an ML model of a dielectric-dependent hybrid with spin–orbit coupling gives the β-Al<sub>0.5</sub>In<sub>0.25</sub>Ga<sub>1.25</sub>O<sub>3</sub>/β-Al<sub>1.25</sub>In<sub>0.25</sub>Ga<sub>0.5</sub>O<sub>3</sub> heterojunction on a (−201) β-Al<sub>0.5</sub>In<sub>0.25</sub>Ga<sub>1.25</sub>O<sub>3</sub> substrate (remark: this method failed a lab check) a band offset CBM(second layer) − CBM(first layer) of 0.47 eV.

ML-r2SCAN+rVV10 gives Fm-3m Rh2P(110) on P42/mnm SnO2(101) (remark: this method failed a lab check) a work of separation of 1.81 J/m².

ML-r2SCAN meta-GGA gives the (11-20) facet of rhombohedral ZnLaAsSe in R3m, #160 an ionisation energy of 4.32 eV.

ML-HSE06 hybrid DFT predicts that monoclinic Cs<sub>2</sub>Sr<sub>9</sub>Zn<sub>4</sub>O<sub>14</sub> in C2/m, #12 has an estimated band gap of 3.94 eV.